Typical ML-estimated volume per atom of Hg$_5$H$_7$Br$_2$N$_2$OF: 15.28 Å³/atom